Machine-learning estimates, not calculations

Task: estimate the ML-r2SCAN+rVV10 result for a Ti5Al2C3 (0001)/TaIr3 (111) stack.
Answer: work of separation 5.23 J m⁻²

Q: What does ML-r2SCAN+rVV10 give for F-43m ZnSe(110) on Pnma Sb2Se3(101)?
A: The work of separation is 0.26 J m⁻².